Calculated results with some random noise added

{"formula": "4H-SiC", "sg": "P63mc", "case": "F at a C site paired with Ga at a Si site", "xc": "approximate HSE06", "stabilization energy of the pair in F_C(+3) + Ga_Si(-1) → F_C–Ga_Si(+2) [eV]": 2.7}
{"formula": "monoclinic HfO2", "sg": "P21/c", "case": "Sn at a site normally held by Hf paired with Al substituting for Hf at nearest-neighbour distance", "xc": "approximate HSE06", "binding energy of the pair in charge state -1 [eV]": 0.07}
{"formula": "corundum (Al2O3)", "case": "Cl occupying one O site adjacent to the V_Al defect", "xc": "approximate HSE06", "remark": "Cl_O–v_Al(+3) can rearrange into a lower defect; Cl_O–v_Al can rearrange into a lower defect; v_Al(+2) can rearrange into a lower defect; the host may rearrange around v_Al(+2); v_Al can rearrange into a lower defect", "energy gain upon Cl_O(+1) + v_Al(+2) → Cl_O–v_Al(+3) [eV]": 2.63}